Crystal; Space group; Case; Functional; Remark; Result
AlScTeO6; No. 163; selenium substituting for oxygen (Se_O); ML-r2SCAN with HSE06 band edges; further charges may be stable; trap level Et − Ev (−1/0) 4.38 eV
ordered AlSb0.125As0.875; No. 216; oxygen substituting for arsenic (O_As), in the growth that favours it most; ML-r2SCAN with HSE06 band edges; further charges may be stable; formation energy (EF = Eg/2) 2.86 eV
ReRaH9; No. 63; -; ML-r²SCAN; without LO-TO splitting; top zone-centre optical mode 2187 cm^-1
BiNb2Y4Gd2N3; No. 147; -; ML-r²SCAN; -; estimated energy gap 0.00 eV